These calculated values have been blurred a little, so none is exact.

Approximate r2SCAN puts the metastable transition level above valence band (+3/+2) for the Cu–S complex (Cu_i–S_O) in monoclinic hafnium dioxide (remark: a level of S_O–Cu_i may be missing) at about 0.57 eV.
Going by approximate r²SCAN+rVV10 with HSE06 band edges, the valence offset (film less substrate) for the Cu3TaS4(110) (P-43m)/BiAlO3(11-20) (R3c) heterojunction should be 1.94 eV.
The table lists the approximate dielectric-dependent hybrid + spin-orbit coupling electron barrier from the first layer into the second for the β-(InxGa1−x)2O3 (x = 0.125)/β-Ga2O3 heterojunction (substrate: β-Ga2O3(010)) as 0.41 eV.
The approximate r2SCAN functional places the segregation energy (from the interior of In0.25Ga0.75As) for the Zn-on-Ga or Zn-on-In substitutional defect at the interface of In0.25Ga0.75As on (001) GaAs (0.78×10¹⁴ cm⁻²) at 0.15 eV.
For the conduction offset (film less substrate) for the GaSb(110) (F-43m)/La2Hf2O7(110) (Fd-3m) heterojunction, the approximate r²SCAN+rVV10 with HSE06 band edges value is -1.93 eV.
The approximate r2SCAN value of the segregation energy (from the interior of In0.5Ga0.5As) for Ge_Al, Ge_Ga or Ge_In at the In0.5Al0.5As/In0.5Ga0.5As(001) interface (0.72×10¹⁴ cm⁻²) is about -0.01 eV.
The approximate r²SCAN (Ansatz, on a learned potential's structure, grain ang: 15, mesh ang: 32, relaxed ang: 11) data give the segregation energy per defect for the W Σ9(114) grain boundary with O at interstitial site 1 (2× supercell) as -2.4 eV.
Property: binding energy (positive if they attract) (Fermi level at the conduction band's bottom); system: the Al–Al complex (AlSi–AlSi) in silicon; approximate HSE06 value: about -0.75 eV.
Here the migration barrier (in all three dimensions) for La_i diffusion in bixbyite indium sesquioxide (Ia-3, q = +3) is given by approximate r2SCAN as 2.77 eV.
The value we adopt for the approximate HSE06 binding energy (positive if they attract) (between neutral defects) of the H–Si complex (H_i–Si_Ge) in alpha-quartz germanium oxide (P3_121) is about 0.2 eV.
According to approximate HSE06, the binding energy (positive if they attract) (C_O(+4) + Sr_Zr(-2) → C_O–Sr_Zr(+2)) for C on O's site next to Sr on Zr's site in monoclinic ZrO2 (P21/c) (remark: the host may rearrange around C_O(+4)) equals 2.04 eV.
The approximate PBE0 transition level above valence band (+2/0) for Mg on Al's site next to interstitial H in α-Al2O3 (R-3c) is 0.99 eV.
Going by approximate HSE06, the binding energy (positive if they attract) (between neutral defects) for the Mg–Al complex (MgTi–AlTi) in tetragonal strontium titanium oxide (remark: sensitive to the host's soft mode; the perfect host can distort, which the reference lacks; the host may rearrange around Al_Ti–Mg_Ti(0); the host may rearrange around Mg_Ti(0)) should be about -0.31 eV.
Within approximate r2SCAN, the activation energy of diffusion for Mo migration by the vacancy mechanism in Ru (P63/mmc, hcp, on Ru's site, paired with a vacancy of Ru) comes to 5.0 eV.
The approximate r²SCAN+rVV10 with HSE06 band edges functional places the valence offset (film less substrate) for Fd-3m MgSc2S4(100) on P2/c YTaO4(001) at about 3.13 eV.
If you need the metastable transition level below conduction band (+1/0) for the F–As complex (FO–AsGe) in rutile germanium oxide, approximate HSE06 gives about 1.3 eV.
